Output of a DFT surrogate for known or invented materials.

When glassy Ni$_{39}$Pd$_{30}$N$_{25}$P$_{6}$ is calculated with ML-r²SCAN (remark: a learned potential made the glass), the mean number of nearest neighbours is 9.4.
When glassy Zn$_{43}$Se$_{30}$Hf$_{27}$ is calculated with ML-r2SCAN+rVV10 (remark: a learned potential made the glass), the mean number of nearest neighbours is 7.7.
When melt-quenched amorphous Fe$_{50}$Hf$_{25}$Al$_{19}$Si$_{6}$ is calculated with ML-r²SCAN (remark: a learned potential made the glass), the mean number of nearest neighbours is 12.2.
When glassy Se$_{81}$Li$_{19}$ is calculated with ML-r2SCAN+rVV10 (remark: a learned potential made the glass), the mean number of nearest neighbours is 2.7.
When melt-quenched amorphous Sn$_{71}$Sb$_{18}$Si$_{11}$ is calculated with ML-r2SCAN+rVV10 (remark: a learned potential made the glass), the mean number of nearest neighbours is 4.4.
We ran ML-r2SCAN+rVV10 on glassy Te$_{61}$Sb$_{32}$S$_{7}$ (remark: a learned potential made the glass) and found that its mean number of nearest neighbours is 2.6.
When melt-quenched amorphous Co$_{66}$Ni$_{16}$B$_{12}$Ta$_{6}$ is calculated with ML-r²SCAN (remark: a learned potential made the glass), the mean number of nearest neighbours is 12.2.
We ran ML-r²SCAN on amorphous Fe39Co29Ga32 (remark: a learned potential made the glass) and found that its mean number of nearest neighbours is 12.3.